# A fitted model's guesses (not calculations)

ML-r2SCAN with HSE06 band edges predicts that Al replacing Zn (Al(Zn)) in Cu2ZnGeS4 in Pmn2_1, #31 (at the defect's most favorable μ limit) (remark: further charges may be stable) has a formation energy with Fermi level at valence band top (charge -1) of 3.14 eV.

ML-r2SCAN+rVV10 with HSE06 band edges gives Li replacing Cd (Li(Cd)) in HgCd2Se2S in Cmc2_1, #36 (at the defect's most favorable μ limit) (remark: further charges may be stable) a formation energy with Fermi level at valence band top (charge -1) of 1.01 eV.

ML-r2SCAN with HSE06 band edges gives the S vacancy (V(S)) in LuYO2S in P3m1, #156 (at the defect's most favorable μ limit) (remark: further charges may be stable) a formation energy with Fermi level at valence band top (charge -1) of 5.11 eV.

ML-r2SCAN+rVV10 with HSE06 band edges predicts that Mg replacing Li (Mg(Li)) in sodium lithium beryllium arsenide NaLiBe2As2 in P4/nmm, #129 (at the defect's most favorable μ limit) (remark: further charges may be stable) has a formation energy with Fermi level at valence band top (charge -1) of 3.54 eV.

ML-r2SCAN with HSE06 band edges gives an interstitial H atom (H(i)) in strontium yttrium sulfide SrY2S4 in Pnma, #62 (at the defect's most favorable μ limit) (remark: further charges may be stable) a formation energy with Fermi level at valence band top (charge -1) of 3.88 eV.

ML-r2SCAN with HSE06 band edges predicts that Si replacing H (Si(H)) in C8H12O2S in P2_1, #4 (at the defect's most favorable μ limit) (remark: further charges may be stable) has a formation energy with Fermi level at valence band top (charge -1) of 7.03 eV.

ML-r2SCAN with HSE06 band edges gives the Mg vacancy (V(Mg)) in zincblende MgTe (at the defect's most favorable μ limit) (remark: further charges may be stable) a formation energy with Fermi level at valence band top (charge -1) of 3.12 eV.

ML-r2SCAN with HSE06 band edges predicts that Gd replacing Na (Gd(Na)) in sodium manganese tungsten oxide Na2MnW2O8 in Cc, #9 (at the defect's most favorable μ limit) (remark: further charges may be stable) has a formation energy with Fermi level at valence band top (charge -1) of 6.13 eV.

ML-r2SCAN+rVV10 with HSE06 band edges gives F on Se's site in RbAgSe4 in P212121 (in the growth that favours it most) (remark: further charges may be stable) a formation energy with Fermi level at valence band top (charge -1) of 2.24 eV.

ML-r2SCAN with HSE06 band edges predicts that antisite As on the Se sublattice (As(Se)) in AgAsSe2 in R-3m, #166 (at the defect's most favorable μ limit) (remark: further charges may be stable) has a formation energy with Fermi level at valence band top (charge -1) of 0.57 eV.

ML-r2SCAN with HSE06 band edges gives antisite Ag on the Zn sublattice (Ag(Zn)) in Ag-Zn-In-K compound AgZn2InK4 in I-42m, #121 (at the defect's most favorable μ limit) (remark: further charges may be stable) a formation energy with Fermi level at valence band top (charge -1) of 0.93 eV.

ML-r2SCAN with HSE06 band edges gives Zn vacancy in Zn3CdS4 in I-42m (in the growth that favours it most) (remark: further charges may be stable) a formation energy with Fermi level at valence band top (charge -1) of 3.23 eV.

ML-r2SCAN+rVV10 with HSE06 band edges predicts that antisite Te on the Al sublattice (Te(Al)) in barium aluminum telluride BaAl2Te4 in P4/nbm, #125 (at the defect's most favorable μ limit) (remark: further charges may be stable) has a formation energy with Fermi level at valence band top (charge -1) of 3.18 eV.

ML-r2SCAN with HSE06 band edges gives antisite Ti on the Sb sublattice (Ti(Sb)) in TiSb12O20 in I23, #197 (at the defect's most favorable μ limit) (remark: further charges may be stable) a formation energy with Fermi level at valence band top (charge -1) of 5.09 eV.

ML-r2SCAN with HSE06 band edges gives the S vacancy (V(S)) in CuScSeS in Cc, #9 (at the defect's most favorable μ limit) (remark: further charges may be stable) a formation energy with Fermi level at valence band top (charge -1) of 4.51 eV.

ML-r2SCAN with HSE06 band edges predicts that S replacing O (S(O)) in MgZnAsPO7 in P2_1, #4 (at the defect's most favorable μ limit) (remark: further charges may be stable) has a formation energy with Fermi level at valence band top (charge -1) of 6.92 eV.